Machine-learning estimates, not calculations

[ML-predicted r²SCAN+rVV10] Ccce AuSn4(110) on P42/mnm MgSb2O6(001) (remark: this method failed a lab check: work of separation): work of separation = 2.16 J m⁻²
[ML-predicted r²SCAN+rVV10] cubic SrMg(100)/cubic ZrRu(111) junction: work of separation = 3.39 J m⁻²
[ML-predicted r²SCAN+rVV10] V(110) in contact with CaO(001) (remark: this method failed a lab check: a work of adhesion's change between two substrates): work of separation = 1.22 J m⁻²
[ML-predicted r²SCAN+rVV10] monoclinic Pt3Si(110)/orthorhombic HfSi2(001) junction: work of separation = 3.8 J m⁻²